{"compound": "Nb6V3Tc6Ag4W3", "space_group": "P-31m", "method": "ML-DFT (r2SCAN)", "free-carrier plasma frequency [eV]": 3.38}